ordered SrSnSb0.5P1.5 (Fmm2) was studied in ML-DFT (r2SCAN), where its electronic permittivity by r2SCAN equals 11.